Estimated by a model fitted to DFT

Crystal  System  Method  Remark  (-1/-2) thermodynamic transition level above the valence band edge [eV]
m-hafnium dioxide  defect pair of vanadium in an interstitial position and aluminum at the hafnium position  surrogate HSE06  shallow levels aren't counted  5.25